Estimates for ideal, clean interfaces

TiSi(001)/TiGa3(101) stack by ML-estimated r2SCAN+rVV10 => interface separation energy 2.83 J m⁻²
WP2(010)/YGa2(11-20) stack by ML-estimated r2SCAN+rVV10 => interface separation energy 1.96 J m⁻²
V3Si(100)/LaSn3(110) stack by ML-estimated r2SCAN+rVV10 => interface separation energy 2.74 J m⁻²
LaZn(110)/SrTiO3(110) stack by ML-estimated r2SCAN+rVV10 (remark: this method failed a lab check: work of separation) => interface separation energy 2.25 J m⁻²
Ni(110)/cubic C(100) stack by ML-estimated r2SCAN+rVV10 (remark: this method failed a lab check: work of separation) => interface separation energy 4.21 J m⁻²
Tc(0001)/CuAl2(101) stack by ML-estimated r2SCAN+rVV10 => interface separation energy 3.94 J m⁻²
Pt3Si(10-1)/rhombohedral BaTiO3(11-20) stack by ML-estimated r2SCAN+rVV10 (remark: this method failed a lab check: work of separation) => interface separation energy 1.42 J m⁻²
P63/mmc Ta4AlC3(0001) on Fd-3m LaRh2(110) by ML-estimated r2SCAN+rVV10 => interface separation energy 4.38 J m⁻²